Estimated by a model fitted to DFT

At the surrogate r²SCAN+rVV10 level, tetragonal Mn₂Au(103) covered by face-centered cubic Rh(100) shows a work of separation of 4.33 J/m2.
According to surrogate r²SCAN+rVV10, cubic Rb₃AuO(110) covered by orthorhombic perovskite SrRuO₃(100) (remark: this method failed a lab check: work of separation) has a work of separation of 1.87 J/m2.
At the surrogate r²SCAN+rVV10 level, NaCl-type InTe(111) covered by body-centered cubic Nb(110) shows a work of separation of 2.32 J/m2.
At the surrogate r²SCAN+rVV10 level, rhombohedral Ba₃As₂O₈(0001) covered by cubic Ge(110) shows a work of separation of 0.28 J/m2.
According to surrogate r²SCAN+rVV10, full-Heusler Co₂FeAl(111) covered by cubic YMg(111) has a work of separation of 3.28 J/m2.
At the surrogate r²SCAN+rVV10 level, monoclinic Ni₃Sn₄(001) covered by CsCl-type HoRh(111) shows a work of separation of 2.9 J/m2.
According to surrogate r²SCAN+rVV10, Fd-3m LaRh2(111) on Pnma CaSc2O4(100) (remark: this method failed a lab check: work of separation) has a work of separation of 1.45 J/m2.
According to surrogate r²SCAN+rVV10, cubic HoTl(110) covered by cubic HfN(100) has a work of separation of 2 J/m2.
According to surrogate r²SCAN+rVV10, Ccce AuSn4(001) on Pm-3m Ti3InN(111) has a work of separation of 2.33 J/m2.
At the surrogate r²SCAN+rVV10 level, the Zn(0001)–wurtzite-structured GaN(101̄0) interface (remark: this method failed its lab check) shows a work of separation of 1.32 J/m2.
At the surrogate r²SCAN+rVV10 level, ζ-Fe2N-type W₂C(101) covered by face-centered cubic Ni(110) shows a work of separation of 4.96 J/m2.
At the surrogate r²SCAN+rVV10 level, rhombohedral Ba₃Nb₂O₈(011̄5) covered by chalcopyrite CuInTe₂(103) shows a work of separation of 0.73 J/m2.
According to surrogate r²SCAN+rVV10, cubic YSe(100) covered by monoclinic TiO(201̄) has a work of separation of 0.88 J/m2.
According to surrogate r²SCAN+rVV10, P63/mmc Re(10-10) on P63/mmc PtSn(10-10) has a work of separation of 2.79 J/m2.
At the surrogate r²SCAN+rVV10 level, trigonal SrZn₂P₂(0001) covered by monoclinic Nb₂Se₃(101̄) (remark: this method failed a lab check: work of separation) shows a work of separation of 0.5 J/m2.
According to surrogate r²SCAN+rVV10, B2 TbZn(100) covered by hexagonal NbSi₂(0001) has a work of separation of 3.27 J/m2.
At the surrogate r²SCAN+rVV10 level, the Ir(111)–Al-terminated 211 MAX-structured V₂AlC(0001) interface (remark: this method has passed no lab check, and failed one on pairs that react) shows a work of separation of 5.01 J/m2.
At the surrogate r²SCAN+rVV10 level, Fm-3m ErAs(100) on I-42d CuInSe2(110) (remark: this method failed a lab check: work of separation) shows a work of separation of 0.85 J/m2.
According to surrogate r²SCAN+rVV10, Fm-3m CoSi2(110) on Pnma Ru2Si(100) has a work of separation of 4.5 J/m2.
According to surrogate r²SCAN+rVV10, monoclinic Al₂O₃(100) covered by orthorhombic SrSnO₃(010) has a work of separation of 2.21 J/m2.
At the surrogate r²SCAN+rVV10 level, P4/mmm NbRu(101) on P42/mnm TiO2(100) (remark: this method failed a lab check: work of separation) shows a work of separation of 2.78 J/m2.
According to surrogate r²SCAN+rVV10, cubic Ir(100) covered by orthorhombic PtGe₂(010) has a work of separation of 3.81 J/m2.
According to surrogate r²SCAN+rVV10, orthorhombic WTe₂(001) covered by C49 ZrSi₂(010) has a work of separation of 1.33 J/m2.
At the surrogate r²SCAN+rVV10 level, hexagonal GaN(101̄0) covered by orthorhombic InS(101) shows a work of separation of 1.4 J/m2.
According to surrogate r²SCAN+rVV10, face-centered cubic Rh(111) covered by tetragonal Ti₅Se₄(110) has a work of separation of 2.55 J/m2.
According to surrogate r²SCAN+rVV10, orthorhombic TlF₃(101) covered by hexagonal TlInS₂(0001) has a work of separation of 0.92 J/m2.
According to surrogate r²SCAN+rVV10, cubic Mg₂Ge(110) covered by cubic PbSe(100) has a work of separation of 1.15 J/m2.
At the surrogate r²SCAN+rVV10 level, hexagonal Tm(101̄1) covered by orthorhombic BaPd(010) shows a work of separation of 1.45 J/m2.
At the surrogate r²SCAN+rVV10 level, hexagonal GaN(112̄0) covered by trigonal CaZn₂P₂(101̄1) shows a work of separation of 1.13 J/m2.
According to surrogate r²SCAN+rVV10, orthorhombic PtGeSe(100) covered by rhombohedral CuGaO₂(011̄2) has a work of separation of 1.09 J/m2.
At the surrogate r²SCAN+rVV10 level, tetragonal NbRu(110) covered by cubic TiC(100) shows a work of separation of 3.72 J/m2.
According to surrogate r²SCAN+rVV10, trigonal CaZn₂As₂(101̄1) covered by FeB-type ZrGe(110) (remark: this method failed a lab check: work of separation) has a work of separation of 1 J/m2.